Rough figures, taken from calculations and perturbed at random

Within approximate HSE06, substitutional Ti on the Al site adjacent to substitutional Sc on the Al site (Ti$_{Al}$–Sc$_{Al}$) in wurtzite aluminum nitride is found to have a binding energy E$_b$ (> 0 is attractive) for (Sc$_{Al}$–Ti$_{Al}$)$^{0}$ formed from Sc$_{Al}^{0}$ + Ti$_{Al}^{0}$ of 0 eV.
Substitutional Zn on the Ga site adjacent to substitutional S on the As site (Zn$_{Ga}$–S$_{As}$) in cubic gallium arsenide was studied in approximate HSE06, where its binding energy E$_b$ (> 0 is attractive) for E$_F$ at midgap equals 1.1 eV.
H in an interstitial position adjacent to substitutional Ge on the Si site (H$_{i}$–Ge$_{Si}$) in 4H-silicon carbide was studied in approximate HSE06, where its binding energy E$_b$ (> 0 is attractive) for E$_F$ at the VBM equals -0.04 eV.
Within approximate HSE06, substitutional N on the O site adjacent to substitutional N on the O site (N$_{O}$–N$_{O}$) in hexagonal lanthanum oxide (No. 164) (remark: N_O–N_O(+4) may not be converged; the host may rearrange around N_O(+2); a level of N_O–N_O may be missing) is found to have a binding energy E$_b$ (> 0 is attractive) for (N$_{O}$–N$_{O}$)$^{+4}$ formed from N$_{O}^{+2}$ + N$_{O}^{+2}$ of 3.56 eV.
Within approximate HSE06, Mg on Zr's site next to Y on Zr's site in monoclinic ZrO2 (P21/c) (remark: the host may rearrange around Mg_Zr–Y_Zr(+1); the host may rearrange around Mg_Zr(+1)) is found to have a binding energy E$_b$ (> 0 is attractive) for (Mg$_{Zr}$–Y$_{Zr}$)$^{+1}$ formed from Mg$_{Zr}^{+1}$ + Y$_{Zr}^{0}$ of 0.62 eV.
A W monovacancy adjacent to a W monovacancy (V$_{W}$–V$_{W}$) in 2H-tungsten diselenide (No. 194) was studied in approximate HSE06 (remark: the host may rearrange around v_W–v_W(-1)), where its binding energy E$_b$ (> 0 is attractive) for (V$_{W}$–V$_{W}$)$^{-1}$ formed from V$_{W}^{-1}$ + V$_{W}^{0}$ equals 2.6 eV.
Substitutional Sc on the Ga site adjacent to substitutional S on the N site (Sc$_{Ga}$–S$_{N}$) in wurtzite gallium nitride (No. 186) was studied in approximate HSE06, where its binding energy E$_b$ (> 0 is attractive) for neutral defects equals -0.34 eV.
Within approximate HSE06, Ga on Si's site next to interstitial Na in α-quartz SiO2 (P3221) is found to have a binding energy E$_b$ (> 0 is attractive) for (Ga$_{Si}$–Na$_{i}$)$^{0}$ formed from Ga$_{Si}^{-1}$ + Na$_{i}^{+1}$ of 1.13 eV.
F on O's site next to a vacancy of O in bixbyite In2O3 (Ia-3) was studied in approximate HSE06, where its binding energy E$_b$ (> 0 is attractive) for E$_F$ at midgap equals -0.61 eV.
Within approximate HSE06, S on N's site next to a vacancy of B in BN (F-43m) is found to have a binding energy E$_b$ (> 0 is attractive) for (S$_{N}$–V$_{B}$)$^{-1}$ formed from S$_{N}^{+1}$ + V$_{B}^{-2}$ of 4.13 eV.